Surrogate-model predictions

1. Ru4Si3(001) [Pnma]/W(110) [Im-3m] interface: ML-estimated r²SCAN+rVV10 interfacial work of separation 4.97 J/m²
2. Nb5Ge3(110) [I4/mcm]/Lu2WO6(101) [P2/c] interface: ML-estimated r²SCAN+rVV10 (remark: this method failed a lab check: work of separation) interfacial work of separation 2.39 J/m²
3. ZrW2(111) [Fd-3m]/TlCl(110) [Pm-3m] interface: ML-estimated r²SCAN+rVV10 (remark: this method failed a lab check: work of separation) interfacial work of separation 1.58 J/m²
4. Fe3Al(111) [Fm-3m]/Cu3Au(111) [Pm-3m] interface: ML-estimated r²SCAN+rVV10 interfacial work of separation 3.02 J/m²
5. Co2B(211) [I4/mcm]/Hf(10-10) [P6_3/mmc] interface: ML-estimated r²SCAN+rVV10 interfacial work of separation 4.68 J/m²
6. B6O(0001) [R-3m]/Cu2O(111) [Pn-3m] interface: ML-estimated r²SCAN+rVV10 interfacial work of separation 2.88 J/m²
7. CrO2(101) [P4_2/mnm]/Os(0001) [P6_3/mmc] interface: ML-estimated r²SCAN+rVV10 interfacial work of separation 2.64 J/m²
8. CuAl2(211) [I4/mcm]/K2O(110) [Fm-3m] interface: ML-estimated r²SCAN+rVV10 (remark: this method failed a lab check: work of separation) interfacial work of separation 1.53 J/m²
9. Zr2Ni(110) [I4/mcm]/ZrMo2(111) [Fd-3m] interface: ML-estimated r²SCAN+rVV10 interfacial work of separation 5.4 J/m²
10. BaMoO3(111) [Pm-3m]/SrCO3(100) [Pnma] interface: ML-estimated r²SCAN+rVV10 (remark: this method failed a lab check: work of separation) interfacial work of separation 1.11 J/m²
11. P63/mmc PdTe(10-10) on Pm-3m BaSnO3(100): ML-estimated r²SCAN+rVV10 (remark: this method failed a lab check: work of separation) interfacial work of separation 0.54 J/m²
12. BaAu2P4(001) [Fddd]/Si(111) [Fd-3m] interface: ML-estimated r²SCAN+rVV10 interfacial work of separation 2.09 J/m²